Values estimated by a neural network for known or invented materials (not calculations).

We ran ML-r²SCAN on orthorhombic Li<sub>2</sub>AgAl in Imm2 and found that its formation energy is -0.19 eV/atom. When orthorhombic RbBaNa<sub>2</sub>NpBiO<sub>8</sub> in Immm is calculated with ML-r²SCAN, the B<sub>0</sub> is 78 GPa. We ran ML-HSE06 on RbNaZrO3 in C2/c and found that its predicted E<sub>gap</sub> is 5.38 eV. When neutral V<sub>La</sub> in orthorhombic La<sub>6</sub>Pt<sub>2</sub>Sn in Immm (La-rich growth conditions) is calculated with ML-r²SCAN, the ΔE<sub>f</sub> is 1.40 eV. We ran ML-HSE06 on amorphous Ga23Se64S13 (remark: a learned potential made the glass) and found that its predicted E<sub>g</sub> excluding tail states is 1.85 eV. When trigonal YPd<sub>2</sub>H<sub>2</sub> in P321 is calculated with ML-r²SCAN, the intrinsic resistivity at 300 K is 26.7 μΩ-cm. When YPt3Si in P4mm is calculated with ML-r²SCAN, the bare plasma frequency ω<sub>pl</sub> is 4.91 eV. When a-Hf<sub>0.6</sub>P<sub>0.4</sub>O<sub>1.31</sub>N<sub>0.33</sub> on a 4H-SiC substrate is calculated with ML-r2SCAN with hybrid band edges (remark: a learned potential made the glass; this method failed a lab check), the barrier height for electrons going from 4H-SiC to Hf<sub>0.6</sub>P<sub>0.4</sub>O<sub>1.31</sub>N<sub>0.33</sub> is 1.48 eV. When trigonal KBaAsS<sub>4</sub> in P3m1 is calculated with ML-r²SCAN, the electronic contribution to the dielectric constant from r2SCAN is 4.13. We ran ML-r2SCAN+rVV10 with HSE06 band edges on Ru<sub>P</sub> in tetragonal AgIn<sub>3</sub>P<sub>2</sub>Se<sub>2</sub> in P-4m2 (at the chemical potential limit most favorable to the defect) (remark: further charges may be stable) and found that its formation energy (E<sub>F</sub> = E<sub>g</sub>/2) is 2.98 eV. When CsBa2NpO5 in Immm is calculated with ML-r²SCAN, the electron effective mass m* is 11.0 m₀. We ran ML-r²SCAN on hexagonal La<sub>6</sub>Zr<sub>9</sub>Ge<sub>4</sub>N<sub>7</sub> in P-6m2 (remark: without LO-TO splitting) and found that its ω<sub>max</sub>(Γ) is 522 cm⁻¹. We ran ML-r2SCAN+rVV10 on a-As<sub>60</sub>Se<sub>7</sub>Te<sub>33</sub> (remark: a learned potential made the glass) and found that its elastic modulus is 21.1 GPa. We ran ML-r2SCAN with HSE06 band edges on Se on In's site in AgInSe2 in I-42d (in the growth that favours it most) (remark: further charges may be stable) and found that its formation energy (E<sub>F</sub> = E<sub>g</sub>/2) is 1.56 eV. When praseodymium gallium garnet (Pr<sub>3</sub>Ga<sub>5</sub>O<sub>12</sub>) is calculated with ML-r²SCAN, the static dielectric constant κ is 12.8. We ran ML-r2SCAN+rVV10 with HSE06 band edges on monolayer WSi2N4 on ZrTe2 (remark: this method failed a lab check) and found that its Schottky barrier Φ<sub>n</sub> is 2.01 eV. We ran ML-r2SCAN+D3 on a-Ge<sub>22</sub>Sb<sub>28</sub>Se<sub>39</sub>Si<sub>11</sub> (remark: a learned potential made the glass) and found that its predicted E<sub>g</sub> excluding tail states is 1.27 eV. We ran ML-r2SCAN+rVV10 on the orthorhombic Ca<sub>2</sub>Sn(100)/cubic SrSe(100) interface (remark: this method failed a lab check) and found that its interfacial work of separation is 0.67 J m⁻². When Nb3Ga on O-terminated diamond(110) is calculated with ML-r2SCAN with HSE06 band edges (remark: this method failed a lab check), the Schottky barrier Φ<sub>n</sub> is 3.62 eV. We ran ML-r²SCAN on a (110)-oriented surface of tetragonal Ta<sub>2</sub>VB<sub>2</sub> in P4/mbm and found that its specific surface energy is 3.71 J m⁻². When a (11-20)-oriented surface of rhombohedral B<sub>7</sub>C<sub>6</sub>N<sub>7</sub> in R3m (from the bulk band edges) is calculated with ML-HSE06, the ionization potential is 6.08 eV. We ran ML-r²SCAN on a (112)-oriented surface of tetragonal SiMgAg<sub>2</sub> in I4/mmm and found that its electron work function is 4.24 eV. We ran ML-HSE06 on tetragonal Li<sub>2</sub>Be<sub>3</sub>Ge<sub>3</sub>P<sub>4</sub>S<sub>4</sub> in P-4 and found that its predicted E<sub>gap</sub> is 2.19 eV. We ran ML-r2SCAN with HSE06's shift on a-As<sub>26</sub>Nb<sub>11</sub>Se<sub>41</sub>Te<sub>22</sub> (remark: a learned potential made the glass; this method failed a lab check) and found that its predicted Tauc bandgap E<sub>g</sub> is 1.09 eV.